Surrogate-model predictions (not first-principles results):

[ML-HSE06 + SOC] ZnSe/ZnS0.6875Se0.0625Te0.25, pseudomorphic on Si0.875Sn0.125(110) (remark: this method failed a lab check): conduction band offset ΔE_c (positive if lower in the first layer) = 0.02 eV
[ML-HSE06 + SOC] Si/Ga0.5625Al0.4375As, pseudomorphic on Si0.75Ge0.25(110) (remark: this method failed a lab check): conduction band offset ΔE_c (positive if lower in the first layer) = 0.41 eV
[ML-HSE06 + SOC] CdTe/Hg0.125Cd0.875Te on CdTe(110) (remark: this method failed a lab check): conduction band offset ΔE_c (positive if lower in the first layer) = -0.17 eV
[ML-HSE06 + SOC] GaAs/In0.0625Ga0.9375As0.3125Sb0.6875, pseudomorphic on GaP(001) (remark: this method failed a lab check): conduction band offset ΔE_c (positive if lower in the first layer) = -0.24 eV
[ML-HSE06 + SOC] Ga0.8125Al0.1875As/Al0.875Ga0.125P0.875Sb0.125, pseudomorphic on GaAs(001) (remark: this method failed a lab check): conduction band offset ΔE_c (positive if lower in the first layer) = -0.33 eV
[ML-HSE06 + SOC] Hg0.0625Zn0.9375S0.875Se0.125/ZnS on Si(001) (remark: this method failed a lab check): conduction band offset ΔE_c (positive if lower in the first layer) = 0.25 eV
[ML-HSE06 + SOC] Al0.4375In0.5625As/Ga0.5625Al0.4375As, pseudomorphic on AlAs0.9375Sb0.0625(001) (remark: this method failed a lab check): conduction band offset ΔE_c (positive if lower in the first layer) = 0.33 eV
[ML-HSE06 + SOC] InP/InSb0.4375P0.5625, pseudomorphic on InP(110) (remark: this method failed a lab check): conduction band offset ΔE_c (positive if lower in the first layer) = 0.07 eV
[ML-HSE06 + SOC] In0.125Al0.6875Ga0.1875N/GaN, pseudomorphic on AlN(0001) (remark: this method failed a lab check): conduction band offset ΔE_c (positive if lower in the first layer) = -0.33 eV
[ML-HSE06 + SOC] GaAs/In0.3125Al0.5Ga0.1875As, pseudomorphic on GaAs(001) (remark: this method failed a lab check): conduction band offset ΔE_c (positive if lower in the first layer) = 0.18 eV
[ML-HSE06 + SOC] Ga0.25Al0.75Sb/GaP0.3125As0.6875, pseudomorphic on GaSb(110) (remark: this method failed a lab check): conduction band offset ΔE_c (positive if lower in the first layer) = -1.23 eV
[ML-HSE06 + SOC] In0.1875Al0.125Ga0.6875As/Si, pseudomorphic on GaAs(001) (remark: this method failed a lab check): conduction band offset ΔE_c (positive if lower in the first layer) = -0.54 eV
[ML-HSE06 + SOC] Cd0.4375Zn0.5625S/Cd0.375Mg0.625S0.75Se0.25, pseudomorphic on GaAs(001) (remark: this method failed a lab check): conduction band offset ΔE_c (positive if lower in the first layer) = 0.22 eV
[ML-HSE06 + SOC] GaP0.4375As0.5625/In0.25Al0.75As0.3125Sb0.6875, pseudomorphic on GaSb(110) (remark: this method failed a lab check): conduction band offset ΔE_c (positive if lower in the first layer) = 1.22 eV
[ML-HSE06 + SOC] AlSb0.9375As0.0625/MgSe0.8125S0.1875, pseudomorphic on GaSb(001) (remark: this method failed a lab check): conduction band offset ΔE_c (positive if lower in the first layer) = -0.32 eV
[ML-HSE06 + SOC] Ge0.65625Si0.34375/Ge0.5Si0.5, pseudomorphic on Si0.84375Ge0.15625(001) (remark: this method failed a lab check): conduction band offset ΔE_c (positive if lower in the first layer) = -0.06 eV
[ML-HSE06 + SOC] In0.375Al0.4375Ga0.1875As/Al0.375Ga0.625As0.5625Sb0.4375, pseudomorphic on InP(110) (remark: this method failed a lab check): conduction band offset ΔE_c (positive if lower in the first layer) = 0.36 eV
[ML-HSE06 + SOC] In0.4375Al0.5625As0.5P0.5/GaP0.375As0.625, pseudomorphic on InP(001) (remark: this method failed a lab check): conduction band offset ΔE_c (positive if lower in the first layer) = -0.31 eV
[ML-HSE06 + SOC] GaSb0.0625As0.9375/Ga0.375Al0.625As, pseudomorphic on GaAs0.3125P0.6875(001) (remark: this method failed a lab check): conduction band offset ΔE_c (positive if lower in the first layer) = -0.06 eV
[ML-HSE06 + SOC] Ga0.25Al0.75As/InSb, pseudomorphic on GaSb(110) (remark: this method failed a lab check): conduction band offset ΔE_c (positive if lower in the first layer) = 0.20 eV
[ML-HSE06 + SOC] Ga0.5Al0.5N/Ga0.8125In0.1875N, pseudomorphic on ZnO(0001) (remark: this method failed a lab check): conduction band offset ΔE_c (positive if lower in the first layer) = -1.03 eV
[ML-HSE06 + SOC] Al0.625In0.375P/Ga0.125In0.875As, pseudomorphic on GaAs(001) (remark: this method failed a lab check): conduction band offset ΔE_c (positive if lower in the first layer) = -0.65 eV
[ML-HSE06 + SOC] Si0.65625Ge0.34375/Si0.875Ge0.09375Sn0.03125 on Ge(001) (remark: this method failed a lab check): conduction band offset ΔE_c (positive if lower in the first layer) = -0.14 eV
[ML-HSE06 + SOC] Al0.9375Ga0.0625Sb0.5625P0.4375/Ge0.90625Si0.09375, pseudomorphic on Si0.25Ge0.75(001) (remark: this method failed a lab check): conduction band offset ΔE_c (positive if lower in the first layer) = 0.22 eV
[ML-HSE06 + SOC] Sn0.03125Ge0.96875/Si0.15625Ge0.75Sn0.09375, pseudomorphic on GaAs(001) (remark: this method failed a lab check): conduction band offset ΔE_c (positive if lower in the first layer) = 0.06 eV
[ML-HSE06 + SOC] In0.125Al0.0625Ga0.8125As/Al0.6875Ga0.3125As0.75P0.25 on InP(001) (remark: this method failed a lab check): conduction band offset ΔE_c (positive if lower in the first layer) = 0.40 eV
[ML-HSE06 + SOC] Ge0.8125Si0.1875/Ge0.96875Si0.03125, pseudomorphic on Si(001) (remark: this method failed a lab check): conduction band offset ΔE_c (positive if lower in the first layer) = 0.08 eV
[ML-HSE06 + SOC] In0.375Al0.625As0.75P0.25/In0.875Al0.125As0.1875P0.8125, pseudomorphic on InP(110) (remark: this method failed a lab check): conduction band offset ΔE_c (positive if lower in the first layer) = -0.33 eV
[ML-HSE06 + SOC] Al0.6875In0.3125As/ZnTe0.6875Se0.3125, pseudomorphic on InAs(110) (remark: this method failed a lab check): conduction band offset ΔE_c (positive if lower in the first layer) = 0.38 eV
[ML-HSE06 + SOC] GaP0.8125As0.1875/AlP0.625As0.375, pseudomorphic on GaAs(001) (remark: this method failed a lab check): conduction band offset ΔE_c (positive if lower in the first layer) = -0.29 eV
[ML-HSE06 + SOC] Si0.09375Ge0.875Sn0.03125/In0.5Ga0.5As0.9375Sb0.0625, pseudomorphic on GaSb(001) (remark: this method failed a lab check): conduction band offset ΔE_c (positive if lower in the first layer) = -0.02 eV
[ML-HSE06 + SOC] Ga0.25Al0.75N/Zn0.875Mg0.125O, pseudomorphic on Cd0.25Zn0.75O(0001) (remark: this method failed a lab check): conduction band offset ΔE_c (positive if lower in the first layer) = -0.98 eV